Properties predicted by machine learning for possibly hypothetical materials

Formula, Symmetry, Functional, CBM effective mass [m_0]
KFe11O17, P63/mmc, ML-r2SCAN+U, 3.4
Na24Er7InBr48, P-1, ML-r2SCAN+rVV10, 3.8
FrNiBr3, P63/mmc, ML-r2SCAN+U+rVV10, 9.1
Dy2HfMgO6, #14, ML-DFT-r2SCAN, 1.82
apatite-type Ba5ClO12P3, -, ML-DFT-r2SCAN, 0.55
Rb3La3Nb2V14Te28, P-1, ML-r2SCAN+rVV10, 4.8
FO4Sb3, #3, ML-DFT-r2SCAN, 1.30
C5H5CoAl4, #29, ML-r2SCAN+rVV10, 2.21
Cl6CsMgP, #149, ML-r2SCAN+rVV10, 2.8
AsCaHgK2Sb, #26, ML-r2SCAN+rVV10, 0.149
La7Pt4S14Se2Y, #1, ML-r2SCAN+rVV10, 0.72
ZnGeGaF6, P312, ML-DFT-r2SCAN, 0.86
GaH2, #161, ML-r2SCAN+rVV10, 0.51
Cu2GeSe3TeZn, #8, ML-HSE06 with spin–orbit coupling, 0.125
At12Mg5Na, #12, ML-r2SCAN+U+rVV10, 0.90
orthorhombic BiF3, -, ML-r2SCAN+rVV10, 1.54